Formula & Space group & Case & Method & Remark & Result \\
\hline
amorphous silicon magnesium aluminum oxide (Mg/(Si+Mg+Al) = 0.4, Al/(Si+Mg+Al) = 0.15) & - & - & ML-HSE06 hybrid DFT & a learned potential made the glass & predicted gap with tail states 5.37 eV \\
In0.375Ga0.625As/AlAs0.125Sb0.875 interface, pseudomorphic on InP(001) & - & - & ML-HSE06 + spin-orbit coupling & this method failed a lab check & valence band step from AlAs0.125Sb0.875 to In0.375Ga0.625As -0.29 eV \\
C14H11KO4 & C2/c & - & ML-r2SCAN+rVV10 & - & effective mass of holes 10.9 m0 \\
Ta in Al at 450 K & - & - & ML-r2SCAN meta-GGA & - & Gibbs energy of GB segregation -0.32 eV \\
CuCN2 & I-42d & (112)-oriented surface & ML-r2SCAN meta-GGA & - & surface formation energy 0.39 J m-2 \\
SrMg3In & Pnma & - & ML-r2SCAN meta-GGA & - & E_f -0.21 eV atom⁻¹ \\
Ag2AuAsS4 & I-4 & (100) surface & ML-r2SCAN meta-GGA & - & ionization potential (IP) 5.58 eV \\
VN/ZnO(10-10) Schottky contact & - & - & ML-r2SCAN with HSE06 band edges & this method failed a lab check & φ_Bn -0.07 eV \\
fcc Ag & - & Au as a dilute alloying solute & ML-r2SCAN meta-GGA & - & impurity solution energy relative to its pure element -0.10 eV \\
Yb4SiTe2 & I-42d & - & ML-r2SCAN meta-GGA & - & predicted band-gap energy 0.00 eV \\
C17H12F12Ho12 & I-4 & - & ML-HSE06 hybrid DFT & 4f levels left out & predicted band-gap energy 2.41 eV \\
ScFeAu2O6 & P-1 & - & ML-r2SCAN meta-GGA & - & ε_∞ (r2SCAN) 7.28 \\